Estimated by a model fitted to DFT

Within ML-estimated HSE06, a substitutional fluorine impurity at the silicon site next to a vanadium interstitial in 4H-silicon carbide (P63mc, no. 186) (remark: shallow levels aren't counted) is found to have a (-1/0) charge transition level above the VBM of 2.49 eV.

Within estimated HSE06, a tellurium–tungsten defect pair (TeO–WHf) in monoclinic hafnia (remark: shallow levels aren't counted) is found to have a (0/+1) charge transition level below the CBM of 2.29 eV.

A hafnium–sodium defect pair (Hf_Al–Na_i) in theta-aluminum oxide was studied in surrogate HSE06, where its binding energy for EF = Ev + Eg/2 (positive if bound) equals -0.41 eV.